Neural-network predictions for real and hypothetical materials (not calculations):

Nb4InC2P (space group P-6m2); ML-r²SCAN; interband ε2 (3 eV) 19
Ag2PtMgSc4 (space group R-3m); ML-r²SCAN; interband ε2 (3 eV) 8
Al4MgLa5 (space group P4/mmm); ML-r²SCAN; interband ε2 (3 eV) 11
Al2Co4Cu3Pt24 (space group Cmmm); ML-r²SCAN; interband ε2 (3 eV) 13
ZnAl4Sc (space group F-43m); ML-r²SCAN; interband ε2 (3 eV) 19
K2Pa2PuSe6 (space group C2/m); ML-r2SCAN+rVV10; interband ε2 (3 eV) 1.9
Au2Pd3Ba (space group Cmmm); ML-r²SCAN; interband ε2 (3 eV) 11
Pt3Te2 (space group R32); ML-r²SCAN; interband ε2 (3 eV) 11
Rh3Cu2Ga4 (space group C2/m); ML-r²SCAN; interband ε2 (3 eV) 11
Mg8SiAgGe (space group P-62m); ML-r²SCAN; interband ε2 (3 eV) 15
Rh4MgSr2Ge3 (space group P-4m2); ML-r²SCAN; interband ε2 (3 eV) 10
La6Sr4SbAs10 (space group P31m); ML-r2SCAN+rVV10; interband ε2 (3 eV) 7.8
ZrNbZnPW (space group Imma); ML-r²SCAN; interband ε2 (3 eV) 18
SrF4Sb (space group F-43m); ML-r²SCAN; interband ε2 (3 eV) 0.22
Ba2RhMg3 (space group P63/mmc); ML-r²SCAN; interband ε2 (3 eV) 8
Ti2Hf8C3Sb3 (space group P-3m1); ML-r²SCAN; interband ε2 (3 eV) 12
Ru2Ta3Si2 (space group R3m); ML-r²SCAN; interband ε2 (3 eV) 23
Sn15Sb (space group P-6m2); ML-r²SCAN; interband ε2 (3 eV) 9
CuGa5Si (space group P4/mmm); ML-r²SCAN; interband ε2 (3 eV) 12
In2Rh (space group P4/mmm); ML-r²SCAN; interband ε2 (3 eV) 9
Al2Pt7Ba3 (space group R-3m); ML-r²SCAN; interband ε2 (3 eV) 11
AuRh5P (space group P4/mmm); ML-r²SCAN; interband ε2 (3 eV) 14
Cu2P2Pd4S7 (space group R3m); ML-r2SCAN+rVV10; interband ε2 (3 eV) 9
Be2RuTa (space group Fm-3m); ML-r²SCAN; interband ε2 (3 eV) 19
ZnIn (space group I4_1/amd); ML-r²SCAN; interband ε2 (3 eV) 5.9
Ir3CoFe2GaTa2 (space group P-6m2); ML-r²SCAN; interband ε2 (3 eV) 25
ZnPtLa (space group Pnma); ML-r²SCAN; interband ε2 (3 eV) 13
Ca2Pt3Sn (space group R-3m); ML-r²SCAN; interband ε2 (3 eV) 6.7
Pd2Ru2Ca3Ge4 (space group Immm); ML-r²SCAN; interband ε2 (3 eV) 10
Zn3Ru4Hf (space group Pmmm); ML-r²SCAN; interband ε2 (3 eV) 17
CoAc4SeS2 (space group P2/m); ML-r2SCAN+rVV10; interband ε2 (3 eV) 6.2
Au5Pd3Ag5VNb6 (space group I4/mmm); ML-r²SCAN; interband ε2 (3 eV) 14